Formula, Space group, Case, Method, Work function [eV]
Zr₂Rh(001) slab, I4/mmm, -, ML-r²SCAN, 3.8
Al16ZnSiIr2Rh2, R3m, (0001) surface, ML-r²SCAN, 4.3